These calculated values have been blurred a little, so none is exact

## monoclinic HfO2 [P21/c], Al on Hf's site next to Ta on Hf's site
approximate HSE06 hybrid DFT results
binding energy Eb for (Al_Hf–Ta_Hf) (q = 0) formed from Al_Hf (q = -1) + Ta_Hf (q = +1) (isolated defects minus complex): 0.61 eV

## alpha-Al2O3, nearest-neighbor Zr_Al–C_Al pair
approximate HSE06 hybrid DFT results
remark: C_Al–Zr_Al(-2) has rearranged away from the named sites; the host may rearrange around C_Al–Zr_Al(-2); C_Al–Zr_Al(-3) has rearranged away from the named sites; the host may rearrange around C_Al–Zr_Al(-3)
transition level ε(3-/2-) measured from the VBM: 5.64 eV